Machine-learning estimates, not calculations

{"compound": "orthorhombic Si2N2O", "system": "H atom at an interstitial site beside Ti on the Si site", "method": "ML-HSE06", "remark": "shallow levels aren't counted", "transition level for -1/-2 relative to the VBM [eV]": 5.69}